Estimated by a model fitted to DFT

* PdSb<sub>2</sub>(110) on RuTe<sub>2</sub>(110): ML-predicted r²SCAN+rVV10 (remark: this method failed a lab check: work of separation) separation work 2.13 J m-2